Rough figures, taken from calculations and perturbed at random

Crystal & Space group & Case & Theory & Remark & Migration barrier for 3D percolation [eV] \\
\hline
MgO & Fm-3m & Zr migration by the interstitial mechanism, rock-salt, charge +4 & approximate HSE06 & 1 of the search's elastic bands or relaxations gave no result, which could hide a lower path; r2SCAN's barrier changed by -0.43 eV from the smaller supercell to the larger, so it may not be converged in the cell's size & 4.15 \\